Estimated by a model fitted to DFT

Fm-3m YH2(111) on I41/a CaZnF4(112)
functional: ML-estimated r2SCAN+rVV10
remark: this method failed a lab check: work of separation
work of separation: 1.5 J/m²

cubic NaCl(100) on a double perovskite Ca₃WO₆(001) substrate
functional: ML-estimated r2SCAN+rVV10
work of separation: 1 J/m²

cubic Cu₃Au(100) on an orthorhombic SrH₂(100) substrate
functional: ML-estimated r2SCAN+rVV10
remark: this method failed a lab check: work of separation
work of separation: 1.6 J/m²

tetragonal Mn₂Au(001) on a rhombohedral As(0001) substrate
functional: ML-estimated r2SCAN+rVV10
work of separation: 2.2 J/m²